Estimates, from a fitted model

Columns: ML-estimated volume modulus [GPa]; ML-estimated thermal conductivity k [W/m·K]
Sr2NdSbO6: 135 2.2
Co1 P1 Se3: 34.4 5.2
Al1 In1 N1 Zr1 (space group P63/mmc): 120 27
Y0.9Zr0.1 (space group P63/mmc): 43.2 5.9
Fe2.6325Mn0.2925Ca0.081Mg0.069Al1.9Si3O12: 179 4.4
Dy2Ru2O7 (space group Fd-3m): 199 3.8
C1 Dy1 F1 S3: 41.6 1.8
Sr(OsGe3)4: 136 3.8
KCaMg2F7: 69 2.6
SmCrF6: 59 2.1
Si0.6Sn0.4C: 182 77
As1 Hg1 Na4 P3 Te1: 30.5 0.79
Zr0.8Si0.2O2: 223 4.3
MgICl: 20.3 1.7
Ag2Mn3Se4O12: 54 1.2
C2 Ga1 Li1 N4 (space group Pbcn): 54 4.6